Ni4Co2Cd2Al6Sc9 (P4/mmm) | ML-r2SCAN | predicted band gap: 0.00 eV
Sc2Ra3Ge3O12 (Ia-3d) | ML-r2SCAN | predicted band gap: 3.37 eV
GeSbO7As (P21) | ML-r2SCAN+rVV10 | mean electron effective mass: 0.43 m_e
CaSi2 (P6/mmm), (11-20) surface | ML-r2SCAN+rVV10 | surface energy: 0.58 J/m2
interface between Co (0001) and Ga2O3 (010) (β-gallia type) | ML-r2SCAN+rVV10 with HSE06 band edges | electron barrier: 1.08 eV
I4/mmm K2MgH4(001) on I4/mmm Sr3Ti2O7(001) | ML-r2SCAN+rVV10 with HSE06 band edges | valence offset (film less substrate): 0.20 eV
ordered Mg0.5Cd0.5S (Cm) | ML-HSE06 | electronic permittivity: 4.40
Hf3Si2 on Ge(001) | ML-r2SCAN | interface energy: 0.77 J/m²